Neural-network predictions for known or invented materials (not calculations).

## AgCa₂In (space group Pmma)
ML-r²SCAN results
estimated band gap E_g: 0.00 eV

## FeGa₄ (space group I4₁/a)
ML-r²SCAN results
estimated band gap E_g: 0.00 eV